Al4Si4Ag2BMo3 in Pm / ML-r2SCAN meta-GGA / ω_p 3.0 eV
HfMo2S8Ti in P-3m1 / ML-r²SCAN, quasi-harmonic to first order / mean linear thermal expansion coefficient at room temperature from r2SCAN 12 ppm/°C